Estimates for ideal, clean interfaces

[ML-estimated r2SCAN+rVV10] film of CrB(021) (Cmcm) on LaMg2(110) (Fd-3m): interfacial work of separation = 3.92 J m-2
[ML-estimated r2SCAN+rVV10] film of OsSb2(101) (Pnnm) on InGaO3(10-12) (P63/mmc): interfacial work of separation = 1.54 J m-2
[ML-estimated r2SCAN+rVV10] film of BaAg2(011) (Imma) on FeP2(001) (Pnnm) (remark: this method failed a lab check: work of separation): interfacial work of separation = 1.64 J m-2
[ML-estimated r2SCAN+rVV10] film of MgBr2(0001) (P-3m1) on MgO2H2(0001) (P-3m1): interfacial work of separation = 0.21 J m-2
[ML-estimated r2SCAN+rVV10] Fm-3m BaS(100) on P63/mmc K3Bi(0001): interfacial work of separation = 0.31 J m-2
[ML-estimated r2SCAN+rVV10] film of Na(110) (Im-3m) on TaIr3(100) (Pm-3m): interfacial work of separation = 1.73 J m-2
[ML-estimated r2SCAN+rVV10] film of VB(001) (Cmcm) on PrMg2(111) (Fd-3m): interfacial work of separation = 3.09 J m-2
[ML-estimated r2SCAN+rVV10] film of Ni3Sn4(100) (C2/m) on ZrRh3(100) (Pm-3m): interfacial work of separation = 3.73 J m-2